Machine-learning estimates, not calculations

Fm-3m Au(111) on P2/c LuTaO4(010) by ML-predicted r2SCAN+rVV10 (remark: this method failed a lab check: work of separation) -> work of separation 0.5 J/m²
Cmcm ZrSi2(010) on Fm-3m CaS(100) by ML-predicted r2SCAN+rVV10 (remark: this method failed a lab check: work of separation) -> work of separation 1 J/m²